Estimated by a model fitted to DFT

With surrogate HSE06, we obtain for C on O's site next to Sr on Ge's site in rutile GeO2 (P42/mnm) a reaction energy gain for C_O(+4) + Sr_Ge(0) → C_O–Sr_Ge(+4) of 5.24 eV.
With ML-HSE06, we obtain for the nearest-neighbour configuration of the Na interstitial and a single Li interstitial in baddeleyite-type HfO2 a binding energy of the complex formed via Li_i(-1) + Na_i(+1) → Li_i–Na_i(0) of 0.65 eV.
With surrogate HSE06, we obtain for the nearest-neighbour pair of a single Be atom replacing B and Zn on the B sublattice in h-BN (P63/mmc) a binding energy for Be_B(0) + Zn_B(0) → Be_B–Zn_B(0) of 1.1 eV.
With ML-estimated HSE06, we obtain for substitutional Mg on the C sublattice next to a H atom at an interstitial site in 4H-SiC (P63mc) a complex binding energy, Mg_C(-1) + H_i(+1) → Mg_C–H_i(0) of 2.19 eV.
Calculations on a complex of a vacant Ce site and Nb on the Ce sublattice at nearest-neighbour separation in fluorite CeO2 with ML-estimated HSE06 yield a charge-conserving binding energy for Nb_Ce(+1) + v_Ce(0) → Nb_Ce–v_Ce(+1) of 0.62 eV.
With surrogate HSE06, we obtain for migration of interstitial S in CaF2 (Fm-3m) (fluorite-type, charge -2) a migration barrier of 0.91 eV.
With ML-estimated HSE06, we obtain for a single F atom replacing O paired with the Se_O substitutional defect at nearest-neighbour distance in anatase TiO2 (I41/amd) a binding energy of the complex formed via F_O(+1) + Se_O(0) → F_O–Se_O(+1) of 0.1 eV.
With estimated HSE06, we obtain for the F_S-Sc_Mo pair in 2H-MoS2 (P63/mmc) a binding energy (positive if they attract) (between neutral defects) of 1.99 eV.
Calculations on an extra Li atom between lattice sites and the N interstitial on neighbouring sites in β-Ga2O3 with ML-estimated HSE06 yield a defect-pair binding energy for Li_i(+1) + N_i(-1) → Li_i–N_i(0) of 1.05 eV.
Calculations on a complex of one Cr atom in an interstitial position and the N monovacancy at nearest-neighbour separation in β-Si3N4 with surrogate HSE06 yield a binding energy (positive if they attract) (between neutral defects) of 4.16 eV.
Calculations on interstitial Mn directly beside Al at an interstitial site in θ-Al2O3 (C2/m) with ML-predicted HSE06 (remark: shallow levels aren't counted) yield a E(+4/+3) − E_VBM of 2.59 eV.
With ML-HSE06, we obtain for the nearest-neighbour configuration of the Al_Ga substitutional defect and the Cl_N substitutional defect in wurtzite GaN (P63mc) (remark: shallow levels aren't counted) a +2/0 ionization level above the VBM of 2.97 eV.
Calculations on a complex of Ga replacing a Si atom and Pd on the Si site in silicon with ML-estimated HSE06 (remark: shallow levels aren't counted) yield a +1/0 level relative to the VBM of 0.45 eV.
With surrogate HSE06, we obtain for Ni on the Ge site paired with a Li atom at an interstitial site in Ge-I a binding energy (attraction positive) for Ni_Ge(0) + Li_i(+1) → Ni_Ge–Li_i(+1) of 0.29 eV.
Calculations on gallium on the oxygen site paired with zinc in place of one silicon atom in zircon-type ZrSiO4 with ML-HSE06 yield a pair binding energy for a Fermi level at the valence band's top of 2.75 eV.
Calculations on titanium at an indium site beside beryllium replacing an indium atom in bixbyite In2O3 (Ia-3) with estimated HSE06 (remark: shallow levels aren't counted) yield a ε(+2/+1) referenced to the valence band edge of 0.64 eV.
Calculations on the Be_Zr substitutional defect immediately neighbouring W occupying one Zr site in monoclinic ZrO2 with ML-predicted HSE06 yield a binding energy associated with Be_Zr(-2) + W_Zr(0) → Be_Zr–W_Zr(-2) of 0.2 eV.
With ML-predicted HSE06, we obtain for vacancy-mediated Se_C (V_C partner) carrying total charge +2 in C (diamond-cubic) a hopping barrier for long-range diffusion of 9.36 eV.
With ML-HSE06, we obtain for the F_O-Ge_Sn pair in α-SnO a complex binding energy for total charge +1 of 0 eV.
With ML-predicted HSE06, we obtain for Cu on the W site next to In on the W site in 2H-WS2 (remark: shallow levels aren't counted) an energy of the -2/-3 transition above the valence band top of 0.99 eV.
With estimated HSE06, we obtain for Re on the Al site beside La at an Al site in wurtzite AlN (P63mc) a binding energy (positive if they attract) (Fermi level at the valence band's top) of -0.36 eV.
Calculations on the first-neighbour pair formed by a single La atom replacing Zr and Na at a site normally held by Hf in HfZrO4 (Pc) (an ordered alloy) with ML-HSE06 yield a neutral complex dissociation energy of 0.94 eV.
With ML-predicted HSE06, we obtain for the Fe_Zn-W_Zn complex in cubic ZnTe (remark: shallow levels aren't counted) a (+1/0) level measured from the valence band maximum of 0.89 eV.
With ML-r2SCAN, we obtain for Au atom at an interstitial site carrying total charge +3 in YF3 (Pnma) (orthorhombic) an energy barrier for diffusion (excluding formation) of 2.04 eV.